Approximate values from a learned model for materials that may not exist

Calculations on Ba3SrP2F2 in Cm with ML-r²SCAN (remark: without LO-TO splitting) yield a highest zone-center phonon frequency of 270 cm-1.
Calculations on orthorhombic NbRu6In5 in No. 65 with ML-r²SCAN yield a shear modulus of 89 GPa.
With ML-r²SCAN+rVV10, we obtain for a film of Mo(110) on In6S7(101) (remark: this method failed a lab check) a work of separation of 2.49 J/m².
Calculations on B in Al at 400 K with ML-r²SCAN yield a free energy of segregation to grain boundaries of -0.88 eV.
Calculations on a N(O) center in triclinic Lu12Ta3MoO28 in No. 1 with ML-HSE06 (remark: further charges may be stable) yield a transition level above valence band (+1/0) of 0.73 eV.
Calculations on monoclinic HfBi2PtO7 in No. 3 (temperature: 300) with ML-r²SCAN yield a mean lattice thermal conductivity with one isotope of each element at 300 K by the Boltzmann equation in r2SCAN of 2.49 W/(m K).
With ML-r²SCAN, we obtain for the (102) orthorhombic CsPr2P4AtRu4 surface in No. 62 a surface energy of 0.80 J/m2.
With ML-r²SCAN+rVV10, we obtain for the (11-23) rhombohedral In4GaAs5 surface in No. 160 a work function of 4.65 eV.
Calculations on the Ni(N) alloy at 750 K with ML-r²SCAN yield a free energy of segregation to grain boundaries of -0.82 eV.
Calculations on monoclinic C2H6I2S in No. 14 with ML-r²SCAN+rVV10 yield a hole mass of 1.99 m_e.
Calculations on amorphous Si77Ge15Ag8 oxide with ML-r²SCAN+rVV10 (remark: a learned potential made the glass) yield a density of 2.72 g/cm³.
With ML-HSE06, we obtain for amorphous Si61La39 oxide (remark: a learned potential made the glass) a predicted gap with tail states of 5.80 eV.
Calculations on monoclinic Hf4ZrSn2Ge2O18 in No. 15 with ML-DD-r²SCANH with spin-orbit coupling yield a predicted band gap of 6.23 eV.
With ML-r²SCAN, we obtain for a crystalline MoZn gate electrode on amorphous Al2O3 (remark: a learned potential made the glass; this method failed a lab check) an effective work function of 4.16 eV.
Calculations on glassy boron calcium lithium oxide (B0.65Ca0.18Li0.17O1.24) with ML-r²SCAN with HSE06's shift (remark: a learned potential made the glass; this method failed a lab check) yield a predicted Tauc gap of 7.00 eV.
Calculations on glassy aluminum tellurium boron oxide (Al0.58Te0.27B0.15O1.635) with ML-r²SCAN+rVV10 (remark: a learned potential made the glass) yield a formation energy of -2.45 eV/atom.
Calculations on orthorhombic C2H3N5O2 in No. 19 with ML-HSE06 yield a predicted band gap of 4.70 eV.
With ML-r²SCAN with HSE06 band edges, we obtain for a N(O) center in monoclinic Sc2(SeO3)2(SeO4) in No. 14 (remark: further charges may be stable) a transition level above valence band (0/-1) of 2.36 eV.
Calculations on an Os3Nb gate electrode on amorphous SiO2 with ML-r²SCAN (remark: a learned potential made the glass) yield a unrelaxed work of separation of 1.43 J/m².
Calculations on trigonal Zr2(CN2)N2 in No. 164 with ML-r²SCAN yield a mean electron effective mass of 1.03 m_e.
With ML-r²SCAN and r²SCAN+rVV10, we obtain for orthorhombic zirconium nitride chloride in No. 59 a static dielectric constant of 17.9.
With ML-HSE06, we obtain for a P(S) center in orthorhombic strontium trisulfide in No. 41 (remark: further charges may be stable) a transition level above valence band (0/-1) of 0.96 eV.
Calculations on glassy AlSiON (28.3 at.% Al, 14.6 at.% Si, 28.6 at.% O and 28.6 at.% N) with ML-r²SCAN (remark: a learned potential made the glass) yield a static dielectric constant of 8.9.
With ML-r²SCAN with HSE06 band edges, we obtain for a F(O) center in orthorhombic silver metagermanate in No. 19 (remark: further charges may be stable) a transition level above valence band (+1/0) of 1.24 eV.